ML estimates for real and hypothetical materials.

ML-DD-RSH-CAM run on Th2Se5 in Pbcn, As on Se's site (remark: further charges may be stable) finished: trap level Et − Ev (0/-) = 0.00 eV